According to ML-r²SCAN, YAgTiSe4 (Imma) has a vibrational contribution to the free energy at 100 K of 18.7 meV/atom. According to ML-r²SCAN, Sr4V2Zn7BiO16 (R3) has a lowest energy among non-FM spin configurations, referenced to FM of -1 meV per magnetic atom. At the ML-r2SCAN and r2SCAN+rVV10 level, ordered K0.125Na0.875SrAuSe2 (R32) shows a sub-bandgap reflectance of 0.146. At the ML-r²SCAN level, Nd3YZr4O14 (R-3m) shows an ab-plane hole mass of 1.72 m0. According to ML-r²SCAN, Ca2NiGe2 (C2/m) has an ε1 at 633 nm of 4.3. According to ML-r²SCAN, Mg3P6O6N8 (P-3) has an estimated min. direct gap of 5.40 eV. According to ML-r²SCAN, ordered CaCu5Sb2.5As0.5 (P3) has a reflectance at a wavelength of 450 nm of 47.7 %. At the ML-r²SCAN level, CaFePt8Si4 (I4/mmm) shows a net magnetic moment μ of 0.001 μ_B/atom. According to ML-r²SCAN, CaY4HfNiRh3 (Fddd) has a σ_abs/V for a small spherical nanoparticle in water at λ = 700–1350 nm of 6.26 μm²/μm³. At the ML-r2SCAN+rVV10 level, C9H14N2O4Pt (P-1) shows a cohesion energy of 4.66 eV per atom. According to ML-r2SCAN+rVV10, Ru(0001) on Pd2Si(0001) (Fe2P structure) (remark: this method failed a lab check) has a contact angle (CA) of 83 °. At the ML-r2SCAN with spin–orbit coupling level, BiNF3 (C2/c) shows a SOC-corrected r2SCAN band gap of 5.03 eV.